Values estimated by a neural network for materials that may not exist (not first-principles results)

With ML-DFT-HSE06, we obtain for Mg5Be10Se4S3O8 (space group Pm) an estimated band gap of 4.45 eV.